Estimates, from a fitted model

# ML-estimated E_g [electron-volts]; ML-estimated formation enthalpy [eV/atom]; ML-estimated incompressibility [GPa]; ML-estimated shear modulus [GPa]; ML-estimated highest optical phonon frequency [cm⁻¹]
GdCd3P3 | 0.95 -0.61 64 34 294
Tl2Mn2S7 | 1.60 -0.49 32 18 434
Hg3Lu2(SCl4)2 | 3.76 -1.50 24 10 365
Ba2Ta2O7 (No. 227) | 4.03 -3.32 120 69 853
Cu1.85Hg0.66Cd0.44Ge0.36Si0.64S4.1 | 1.77 -0.51 79 28 525
Hg0.8Cd0.2I2 | 2.55 -0.40 14 6.3 181
K3MoO4F | 4.66 -2.35 29 14 938
CdCu2Ge3Se8 | 1.48 -0.40 41 20 285
Ag3SeCl | 0.97 -0.30 47 11 229
Sn0.88In0.12O2 | 3.85 -1.96 200 90 787
K2Sb3CuO6 | 2.13 -1.51 33 16 714
RbTb2K3Se5 | 2.37 -1.77 28 15 201
FeBr2.1I0.9 | 2.48 -0.59 14 7.5 264
LaGdO3 (lanthanum gadolinium oxide) | 5.60 -3.78 130 65 579
Sn0.73Ge0.27S (No. 62) | 1.27 -0.50 37 21 310
SiO0.9Se1.1 | 4.02 -1.65 20 14 1025
W0.8Mo0.2O2 (No. 12) | 0.87 -2.06 260 110 765
CaCrH2S5 | 1.64 -0.82 32 16 1513
Gd2.17Sc1.83S6 | 2.05 -2.28 80 38 355
Nd2CdS4 | 2.36 -1.88 70 24 318
LaH3S3 | 3.54 -1.05 29 16 2328
Rb2PtO3 (C2/m) | 1.50 -1.21 49 21 633
Zr0.97Ba0.03O2 | 5.43 -3.81 170 90 744
YIn0.98Lu0.02TeO6 (No. 163) | 4.08 -2.28 140 64 703